formula; method; electron Schottky barrier [eV]
rhombohedral oxyfluoride-structured YOF(0001)–Tl(0001) interface; ML-r2SCAN+rVV10 with HSE06 band edges; 2.44
BaO-ended cubic perovskite-structured BaTiO3(001)–Au(111) interface; ML-r2SCAN+rVV10 with HSE06 band edges; 2.56
sinoite-structured Si2N2O(010)–Re(0001) interface; ML-r2SCAN+rVV10 with HSE06 band edges; 4.10
antifluorite-structured Li2O(111)–Cu(001) interface; ML-r2SCAN+rVV10 with HSE06 band edges; 4.61
lithiophosphate-structured Li3PO4(110)–Ir(111) interface; ML-r2SCAN+rVV10 with HSE06 band edges; 5.14
Li-ended γ-LiAlO2-structured LiAlO2(101)–TiAl(101) interface; ML-r2SCAN+rVV10 with HSE06 band edges; 1.84
cubic perovskite-structured KTaO3(110)–RuAl(110) interface; ML-r2SCAN+rVV10 with HSE06 band edges; -0.21
calcite-structured MgCO3(10−14)–Na(110) interface; ML-r2SCAN+rVV10 with HSE06 band edges; 1.29
HfO2(100) (polar orthorhombic hafnia type)–Pd(001) interface; ML-r2SCAN+rVV10 with HSE06 band edges; 2.47
fluorite-structured SrF2(110)–Ni(111) interface; ML-r2SCAN+rVV10 with HSE06 band edges; 3.96
zircon-structured HfSiO4(100)–Cu(001) interface; ML-r2SCAN+rVV10 with HSE06 band edges; 2.54
rock salt-structured NaF(110)–W(110) interface; ML-r2SCAN+rVV10 with HSE06 band edges; 2.53
fluorite-structured SrF2(110)–CuAu(101) interface; ML-r2SCAN+rVV10 with HSE06 band edges; 4.39
ZrO2-ended cubic perovskite-structured BaZrO3(001)–Cd(0001) interface; ML-r2SCAN+rVV10 with HSE06 band edges; 1.56
β-YF3-structured YF3(111)–Pb(111) interface; ML-r2SCAN+rVV10 with HSE06 band edges; 4.00
fluorite-structured BaF2(111)–Ir(001) interface; ML-r2SCAN+rVV10 with HSE06 band edges; 4.16
Sb(0001) on LiTaO3(10−10) (lithium niobate structure); ML-r2SCAN+rVV10 with HSE06 band edges; 1.78
cubic perovskite-structured KTaO3(110)–Cu(001) interface; ML-r2SCAN+rVV10 with HSE06 band edges; -0.38
CuZn(110) on TiO2-ended BaTiO3(001) (cubic perovskite structure); ML-r2SCAN+rVV10 with HSE06 band edges; 0.04
delafossite-structured CuAlO2(01−12)–Pt(001) interface; ML-r2SCAN+rVV10 with HSE06 band edges; 2.23
Cu3Au(111) on BaWO4(101) (scheelite structure); ML-r2SCAN+rVV10 with HSE06 band edges; 3.02
HfO2(001) (tetragonal zirconia type)–Co(0001) interface; ML-r2SCAN+rVV10 with HSE06 band edges; 1.94
Cu(001) on SrO(001) (rock salt structure); ML-r2SCAN+rVV10 with HSE06 band edges; 2.20
Ca(001) on NaCl(110) (rock salt structure); ML-r2SCAN+rVV10 with HSE06 band edges; 0.95